Machine-learning estimates, not calculations

Q: What does ML-estimated r2SCAN+rVV10 give for R-3m Bi(01-12) on I4/mcm BaTe2(100) (remark: this method failed a lab check: work of separation)?
A: The work of separation is 0.48 J/m².

Task: estimate the ML-estimated r2SCAN+rVV10 result for a LaNbO4 (010)/Na2Te (111) junction.
Answer: work of separation 0.39 J/m²

Q: What does ML-estimated r2SCAN+rVV10 give for a Ni3Se2 (10-11)/KDyS2 (10-14) junction (remark: this method failed a lab check: work of separation)?
A: The work of separation is 0.91 J/m².

Q: What does ML-estimated r2SCAN+rVV10 give for F-43m BeTe(110) on I-42m Cu2CdGeSe4(001)?
A: The work of separation is 0.3 J/m².